Estimated by a model fitted to DFT

[ML-estimated r2SCAN] diamond-cubic elemental silicon (Fd-3m), diffusion of the Pd(Si)-V(Si) complex, net charge 0: migration barrier = 1.17 eV
[ML-estimated HSE06] 4H-carborundum (P6_3mc), diffusion of the N(Si)-V(Si) complex, triply positive: migration barrier = 6.81 eV
[estimated r2SCAN] wurtzite aluminium nitride (P6_3mc), diffusion of the Mn(Al)-V(Al) complex, singly positive: migration barrier = 2.99 eV
[estimated HSE06] θ-aluminum(III) oxide (C2/m), diffusion of the As(Al)-V(Al) complex, singly negative: migration barrier = 3.36 eV
[ML-estimated r2SCAN] orthorhombic yttrium(III) fluoride (Pnma), interstitial Te (Te(i)) diffusion, net charge 0: migration barrier = 0.68 eV
[ML-predicted HSE06] bixbyite scandium sesquioxide (Ia-3), interstitial S (S(i)) diffusion, doubly positive: migration barrier = 1.63 eV
[estimated r2SCAN] bixbyite yttrium sesquioxide (Ia-3), diffusion of the S(O)-V(O) complex, net charge 0: migration barrier = 2.76 eV
[ML-predicted r2SCAN] anatase titanium(IV) oxide (I4_1/amd), interstitial F (F(i)) diffusion, singly negative: migration barrier = 0.58 eV
[surrogate r2SCAN] bcc elemental tantalum (Im-3m), diffusion of the Se(Ta)-V(Ta) complex: migration barrier = 1.18 eV
[ML-r2SCAN] BAs (F-43m), Bi migration by the interstitial mechanism, zinc-blende, charge +1: migration barrier = 1.98 eV
[surrogate r2SCAN] ZnTe (F-43m), Hf migration by the vacancy mechanism, zinc-blende, on Zn's site, paired with a vacancy of Zn, charge -1: migration barrier = 1.49 eV